{"compound": "a-(Nb2O5)0.46(TeO2)0.413(Y2O3)0.127", "method": "ML-r²SCAN+rVV10", "remark": "a learned potential made the glass", "tensile modulus [GPa]": 67}
{"compound": "amorphous Al68Nb32 alloy (at.%)", "method": "ML-DFT-r2SCAN", "remark": "a learned potential made the glass; the modulus is about 15% above a fully relaxed glass's", "tensile modulus [GPa]": 143}
{"compound": "a-Ge9As42Te23S26 (at.%)", "method": "ML-r²SCAN+rVV10", "remark": "a learned potential made the glass", "tensile modulus [GPa]": 19.5}
{"compound": "a-(SiO2)0.895(B2O3)0.053(MgO)0.053", "method": "ML-r²SCAN+rVV10", "remark": "a learned potential made the glass", "tensile modulus [GPa]": 63}
{"compound": "a-C51N25Si17H7 (2.088 g/cm3)", "method": "ML-r²SCAN+rVV10", "remark": "a learned potential made the glass", "tensile modulus [GPa]": 146}
{"compound": "a-Ge23Sb45Se32 (at.%)", "method": "ML-r²SCAN+rVV10", "remark": "a learned potential made the glass", "tensile modulus [GPa]": 30.4}
{"compound": "a-Si0.82B0.12Y0.06O0.764N0.764", "method": "ML-r²SCAN+rVV10", "remark": "a learned potential made the glass", "tensile modulus [GPa]": 143}
{"compound": "amorphous Zr74Hf22Si4 oxide", "method": "ML-r²SCAN+rVV10", "remark": "a learned potential made the glass", "tensile modulus [GPa]": 140}